We used a machine-learned model to estimate what the named method would give for every value below; these are not calculations or measurements. Some random noise has been added.

The work of separation (relaxed, with the impurity staying on whichever surface gives the lower energy) that ML-estimated r2SCAN+rVV10 assigns to the Rh(111)/α-silicon nitride-type Si3N4(0001) stack with 5.8 atoms/nm² of O between the layers (remark: this method failed its lab check) is 1.7 J/m2.
This section concerns rock salt-type LiF(110) covered first with O at a dose of 7.7e14 cm^-2 and then with Rh(111) (remark: this method failed a lab check: a work of adhesion's change between two substrates), whose relaxed separation work (lower of the values for leaving the impurity on the film or on the substrate) in ML-estimated r2SCAN+rVV10 is 0.7 J/m².
For Ru(0001) deposited over Mg at 3.1 atoms per nm² on Sr-ended SrSnO3(010) (orthorhombic perovskite structure) (remark: not checked against measurements), the work of separation (relaxed separated slabs minus the joined interface, per unit area, with the impurity on its preferred side) expected from ML-estimated r2SCAN is 1.21 J/m².
Within the ML-estimated r2SCAN approximation, the interfacial work of separation (both surfaces relaxed, impurity retained by the one that binds it more strongly) for the Cu(111)-on-TiO2(110) (rutile structure) interface carrying an amount of B equivalent to 2/3 ML (remark: not checked against measurements) takes the value 0.9 J/m2.
The ML-estimated r2SCAN data give the film-substrate work of separation (including relaxation, with the impurity remaining on the surface where it is more stable) for Rh(111) on LiNbO3(11-20) (lithium niobate structure) with O at a dose of 1.3e15 cm^-2 trapped beneath the film (remark: not checked against measurements) as 0.04 J/m2.
Within ML-estimated r2SCAN+rVV10, the relaxed work of adhesion for FeSi-type CoSi(001) coated with Rh(111), with S at 0.40 monolayer coverage at the boundary (remark: this method has passed no lab check, and failed one on pairs that react) comes to about 1.34 J/m².
If you need the relaxed film-substrate work of separation for the interface between Cr(110) and YOF(0001) (rhombohedral oxyfluoride structure) containing F impurities at 3.0e14 cm⁻² (remark: this method failed a lab check: a work of adhesion's change between two substrates), ML-estimated r2SCAN+rVV10 gives 0.4 J/m².
With the ML-estimated r2SCAN+rVV10 functional, the work of separation for the Au(111)/tungsten carbide-type MoC(10-10) junction incorporating 6.7e14 C atoms per square centimetre (remark: this method has passed no lab check, and failed one on pairs that react) works out to 1.36 J/m2.
For HfSi(210) (FeB structure) covered first with an amount of B equivalent to 0.25 ML and then with Al3Sc(111) (remark: this method has passed no lab check, and failed one on pairs that react), the work of adhesion (energy per area to part the interface into relaxed surfaces, leaving the impurity where the energy is lower) expected from ML-estimated r2SCAN+rVV10 is about 3.0 J/m².
Modelling a film of RuAl(110) on B-ended aluminium diboride-type ZrB2(0001) with a sheet density of 9.4e14 O atoms per cm² at the interface (remark: this method has passed no lab check, and failed one on pairs that react) with ML-estimated r2SCAN+rVV10, one finds that the separation energy per unit area (after relaxation, impurity kept on the side that minimizes the energy) is 1.6 J/m2.
For reference, the ML-estimated r2SCAN+rVV10 interfacial work of separation (both surfaces relaxed, impurity retained by the one that binds it more strongly) for B-ended TaB2(0001) (aluminium diboride structure) covered first with a sheet density of 4.0e14 S atoms per cm² and then with Pb(111) (remark: this method has passed no lab check, and failed one on pairs that react) is 0.8 J/m².
Turning to the Ag(001)/TaSi2(11-21) (C40 structure) interface after the addition of B at 6.1 atoms per nm² (remark: not checked against measurements), the ML-estimated r2SCAN film-substrate work of separation (including relaxation, with the impurity remaining on the surface where it is more stable) amounts to 1.8 J/m².
We report the ML-estimated r2SCAN work of separation for Rh(111) on rutile-type MgF2(101) with 1.3e15 atoms/cm² of Cl where the two meet (remark: not checked against measurements) as 0.09 J/m².
